| Formula | Space group | Method | m_e* [m₀] |
|---|---|---|---|
| Tl2PtFCl5 | Pmn21 | ML-r²SCAN+rVV10 | 0.97 |
| Ba14H13C19I7N8 | R-3m, No. 166 | ML-r²SCAN+rVV10 | 1.39 |
| KRbZn3F8 | C2/m, No. 12 | ML-r²SCAN+U | 0.51 |
| potassium peroxide (KO) | P21/c, No. 14 | ML-r²SCAN | 0.95 |
| SrY3Cu2B3O12 | P21/m, No. 11 | ML-r²SCAN | 8.3 |
| KYbW2O8 | Pbcn | ML-r²SCAN | 41 |
| Li2ZnMo2O8 | R3, No. 146 | ML-r²SCAN+U | 5.6 |
| Ge16H15NO2S | P-1, No. 2 | ML-r²SCAN+rVV10 | 0.92 |
| MgVO(AsO4) | P212121, No. 19 | ML-r²SCAN | 5.0 |
| Fe2MnV3(PO4)6 | P1 | ML-r²SCAN+U | 19.3 |
| C2H6S6Zn | P21/c, No. 14 | ML-r²SCAN+rVV10 | 3.0 |
| MgBe2S3 | Immm, No. 71 | ML-r²SCAN | 0.41 |
| CdIn2GeP4 | Pmn21 | ML-r²SCAN+rVV10 | 0.102 |
| Na3RuF6 | P-1 | ML-r²SCAN | 33 |
| CsHBrF | Pm | ML-r²SCAN+rVV10 | 0.42 |
| Bi3TeRh3Se2 | P213 | ML-r²SCAN | 0.98 |
| Ca2Al2O5 | Imma | ML-r²SCAN | 0.51 |
| SrSiGeAs | Cmce, No. 64 | ML-r²SCAN | 0.39 |
| Ba4TiO6 | R-3c, No. 167 | ML-r²SCAN | 2.30 |
| YAlB2O6 | P212121 | ML-r²SCAN | 2.63 |
| KRbZrAg2Se2O2 | P2/m, No. 10 | ML-r²SCAN+rVV10 | 0.39 |
| MgSi2P2Cl2 | R-3m, No. 166 | ML-r²SCAN+rVV10 | 0.50 |
| BaCr2Te4 | P21/m, No. 11 | ML-r²SCAN+rVV10 | 0.95 |
| BaCeYN3 | Cmc21 | ML-r²SCAN | 2.8 |
| Fr6Ca2Cd4I3Cl9F6 | P1, No. 1 | ML-r²SCAN+rVV10 | 0.44 |
| Li4Ni3Mn(PO4)4 | Cm, No. 8 | ML-r²SCAN+U | 25.1 |
| CaSc4Po2Te4Se | Cm | ML-r²SCAN+rVV10 | 0.59 |
| CuMgV4O12 | P1, No. 1 | ML-r²SCAN+U | 10.9 |
| C16H16CoN2O4 | P-1, No. 2 | ML-r²SCAN+rVV10 | 7.3 |
| PbSn2S3 | I4/mmm, No. 139 | ML-r²SCAN | 0.189 |
| SrMgAl4C4 | P2/m, No. 10 | ML-r²SCAN | 0.42 |
| GeSbNpO6 | C2, No. 5 | ML-r²SCAN+U | 11.7 |